Machine-learning estimates, not calculations

We ran estimated HSE06 on substitutional P on the Hf sublattice beside P on the Hf site in m-HfO2 (remark: shallow levels aren't counted) and found that its transition level above valence band (-4/-6) is 5.58 eV.